# Predictions of a model fitted to DFT (not simulated directly)

| Compound | Space group | System | Functional | Result |
|---|---|---|---|---|
| Cs2PoI6 | P4/mnc | - | ML-r²SCAN+rVV10 | hole mass (in the ab plane) 1.7 m_e |
| BaPdCuSi2 | I-4m2 | - | ML-r2SCAN | lowest plasma frequency 4.6 eV |
| B13H18S2O6 | P-1 | - | ML-r²SCAN+rVV10 | distance to the next valence band 0.11 eV |
| Ba3Ca4LaGe8Pd4 | P-62m | - | ML-r2SCAN | resistivity times mean free path along worst axis 119 ×10⁻¹⁶ Ω m² |
| Gd2HfPoO6 | Imm2 | - | ML-r2SCAN | magnon bandwidth 0.5 meV |
| CaYMg2 | P4/mmm | - | ML-r2SCAN | wavelength (dip in reflectance) 492 nm |
| Cu2MgSiTe3Se | Cm | - | ML-HSE06 | net moment 0.00 μB per atom |
| Sr6Tc2ON6 | R-3 | - | ML-r2SCAN | reflectance (650 nm) 21 % |
| AgCuAl2S4 | I-4 | at 300 K | ML-r²SCAN+rVV10 | lattice thermal conductivity (c) 2.2 W/(m K) |
| Mg5InSn3 | P63/mcm | - | ML-r2SCAN | absorption of a small sphere in water (700 to 1350 nm) 2.2 μm²/μm³ |
| dilithium cyanamide | I4/mmm | at 300 K | ML-r2SCAN | median speed (heat carriers) 4.0 km/s |
| Y3Ru2Zn9 | Immm | - | ML-r2SCAN | cohesive energy 3.0 eV/atom |